Estimates for ideal, clean interfaces

1. P42/mnm RuO2(110) on I4/mcm RbN3(101): surrogate r2SCAN+rVV10 (remark: this method failed a lab check: work of separation) work of separation per unit area 0.82 J/m^2